MoS2 [R3m], point defect Ni_Mo, optimal growth conditions for forming the defect; ML-r2SCAN+rVV10 with HSE06 band edges (remark: further charges may be stable); defect formation enthalpy with the Fermi energy at midgap 2.79 eV